Properties predicted by machine learning for real and hypothetical materials

With ML-r2SCAN+rVV10, we obtain for cadmium(0001) deposited on orthorhombic perovskite-type strontium hafnate (001) (remark: this method failed a lab check) a W_sep of 0.7 J/m^2.

Calculations on rhenium(0001) deposited on silica(0001) (quartz type) with ML-r2SCAN+rVV10 (remark: this method failed a lab check) yield a W_sep of 0.3 J/m^2.

Calculations on cobalt aluminide (110) deposited on B-type pentoxide-type niobium pentoxide (110) with ML-r2SCAN+rVV10 (remark: this method failed a lab check) yield a W_sep of 1.2 J/m^2.

Calculations on rhenium(0001) deposited on hafnium oxide (1̄11) (baddeleyite type) with ML-r2SCAN+rVV10 (remark: this method failed a lab check) yield a W_sep of 1.6 J/m^2.

With ML-r2SCAN+rVV10, we obtain for lead(111) deposited on N-terminated antiperovskite-type Ti₃AlN(001) (remark: this method failed a lab check) a W_sep of 1.3 J/m^2.

Calculations on titanium nitride (001) deposited on fluorite-type nickel disilicide (111) with ML-r2SCAN+rVV10 (remark: this method failed a lab check) yield a W_sep of 1.5 J/m^2.

Calculations on rhodium(111) deposited on rock salt-type titanium nitride (001) with ML-r2SCAN+rVV10 (remark: this method failed a lab check) yield a W_sep of 3.1 J/m^2.

Calculations on Sc(0001) on Mo2C(110) (ζ-Fe2N structure) with ML-r2SCAN+rVV10 (remark: this method failed a lab check) yield a W_sep of 4.2 J/m^2.

With ML-r2SCAN+rVV10, we obtain for Pb(111) on WB(112) (α-MoB structure) (remark: this method failed a lab check) a W_sep of 1.5 J/m^2.

Calculations on CoAl(110) on PbO(001) (litharge structure) with ML-r2SCAN+rVV10 (remark: this method failed a lab check) yield a W_sep of 0.7 J/m^2.

With ML-r2SCAN+rVV10, we obtain for thallium(0001) deposited on rock salt-type vanadium nitride (001) (remark: this method failed a lab check) a W_sep of 0.9 J/m^2.

Calculations on Cu₃Au(111) deposited on B-terminated aluminium diboride-type zirconium diboride (0001) with ML-r2SCAN+rVV10 (remark: this method failed a lab check) yield a W_sep of 3.7 J/m^2.